None of the values below was calculated or measured; each is a machine-learned estimate of what the named method would yield. Some random noise has been added.

When the Mg_Ge substitutional defect adjacent to an interstitial Au atom in SiGe, ordered as zinc blende (the real alloy is random) is treated with ML-HSE06, the binding energy (drop in energy from two distant neutral defects to one neutral pair) is 2.81 eV.
Applied to S substituting for Ge adjacent to an extra Hf atom between lattice sites in Ge, ML-HSE06 gives the neutral complex binding energy as 1.92 eV.
Property: total binding energy (fully separated minus clustered, neutral charge states throughout); system: a vacancy decorated with two Mg and two Sn on adjacent substitutional sites in Ge; ML-HSE06 value: 3.84 eV.
We report the ML-HSE06 overall cluster binding energy (all species neutral, positive when more stable than the fully separated parts) for a vacancy with two Si and one Al on neighbouring lattice sites in Ge (Fd-3m) as 1.1 eV.
With ML-HSE06, the interstitial-to-cluster binding energy for the defect in germanium made by adding the Ag interstitial to a vacancy whose nearest neighbours include one Se (remark: all defects neutral) is 3.13 eV.
